## Co1 In4 Pd6 Zn6 (#12)
ML-DFT (r2SCAN) results
absolute value of the spin polarization at EF: 0.5 %

## Hf1 N4 Ru1 Zn2 (#82)
ML-DFT (r2SCAN) results
absolute value of the spin polarization at EF: 5.1 %